SeO2 in P-1, (10-1) surface, from the bulk band edges by ML-r2SCAN+rVV10 → ionization energy 7.05 eV
corundum iridium(III) oxide, (10-14) slab, from the bulk band edges by ML-r2SCAN → ionization energy 5.68 eV